Machine-learning estimates, not calculations

- hexagonal ZrTe(101̄0) grown on cubic Co₂MnSn(100): surrogate r²SCAN+rVV10 ideal work of separation (W_sep) 1.9 J m-2